Estimates, from a fitted model

Columns: ML-estimated lattice component of the thermal conductivity [W/(m K)]; ML-estimated volume per atom [Å³]
HfSb$_{2}$Se$_{4}$Te: 0.76, 27.3
Cu$_{0.33}$Ag$_{0.67}$InTe$_{2}$: 1.57, 31.6
Cu0.01Bi1.9In0.1S3: 0.78, 25.2
Ga$_{3}$K$_{6}$O$_{16}$Sn$_{3}$V: 2.03, 15.27
Nb0.81Co0.8Ni0.2Fe: 10.5, 13.03
O$_{0.4}$Pt$_{0.6}$: 17.2, 13.09
BiMnSZn: 2.09, 22.6
CoSi0.89Ge0.11: 6.7, 11.32
C2/m IrBi2Br: 1.49, 27.2
rhombohedral As$_{3}$Hg$_{4}$K (R-3m, no. 166): 0.435, 26.1
FeSn3: 1.90, 20.8
HfSTe: 3.06, 26.2
Ta$_{0.81}$Mn$_{0.08}$Co$_{0.92}$Sb: 2.79, 17.62
Cu$_{0.9}$Ag$_{0.1}$InTe$_{2}$: 3.02, 29.9
K2Zn2Hg2Be2Te7: 0.51, 30.1
AsK$_{2}$Rb: 0.500, 35.7